Learned estimates of DFT results.

ML-r2SCAN with hybrid band edges gives amorphous P0.8Si0.2O2.4 in contact with GaN (remark: a learned potential made the glass; this method failed a lab check) a ΔEc (P0.8Si0.2O2.4 relative to GaN) of 4.8 eV.
ML-r²SCAN gives monoclinic RhIn2Na3O6 (C2/m) an effective mass of electrons of 0.5 m0.
ML-r2SCAN+rVV10 with HSE06 band edges predicts that Fe(110)/BaGeF6(01-12) (remark: this method failed a lab check) has an n-type SBH of 2.0 eV.
ML-r²SCAN predicts that the amorphous SiO2/HfO2 interface modified by an oxide layer of 75 at.% Gd and 25 at.% Ti on a cation basis (remark: a learned potential made the glass; this method failed a lab check; the HfO2 is largely crystalline) has a ΔVt of -0.32 V.
ML-r²SCAN predicts that a neutral Au vacancy in YAu3S3 (Pccm) (Au-rich) has a defect formation enthalpy ΔHf of 0.6 eV.
ML-r²SCAN predicts that a (010)-oriented surface of orthorhombic PtO2 (platinum(IV) oxide) (Pbcn) (from the bulk band edges) has an ionization energy of 7.3 eV.
ML-r²SCAN predicts that the rhombohedral ZrLuO3F (0001) surface (R-3m) has an ionization energy of 6.9 eV.
ML-r2SCAN+rVV10 predicts that Cs6Br5Cl (I-4m2) has an estimated E_gap of 4.9 eV.
ML-r²SCAN predicts that the (Al_Ce + Ce_Al) defect complex in tetragonal Al2Pd2Ce (P4/nmm) (charge: 0) has a defect formation energy E_form of a closely spaced antisite pair of 2.2 eV.
ML-r²SCAN gives a (10-10)-oriented surface of hexagonal LaSeF (lanthanum fluoroselenide) (P63/mmc) a surface energy σ of 0.6 J/m2.
ML-r2SCAN+rVV10 predicts that monolayer arsenene contacted by NiAl(110) has a work of separation without relaxation of 1.1 J/m2.
ML-r2SCAN+D3 gives a-Ga0.15As0.5S0.35 (remark: a learned potential made the glass) an E_form of -0.2 eV/atom.
ML-r2SCAN+rVV10 gives a Re(0001)/YGa2(11-20) junction (remark: this method failed a lab check) an ideal work of separation (W_sep) of 3.7 J/m2.
an ML model of the study of adsorption in HSE06+D4 (starting from r2SCAN's structures) gives the trigonal Pd2Fe4AlTe12 (0001) surface (P-31m) a ΔE_ads of H (HSE06-D4) of 0.1 eV.
ML-r2SCAN+rVV10 with HSE06 band edges gives BaF2(110)/GeS(001), fit 3 a VBO (BaF2 − GeS) of -3.8 eV.
ML-r2SCAN+rVV10 with HSE06 band edges gives TaSe3(001)/LiCoO2(0001) (remark: this method failed a lab check) an n-type SBH of 2.5 eV.